Output of a DFT surrogate (not simulated directly)

crystal	symmetry	functional	D(EF) with spin-orbit interaction [per eV per atom]
RuRh4Pd	P4/mmm	ML-r2SCAN meta-GGA	1.29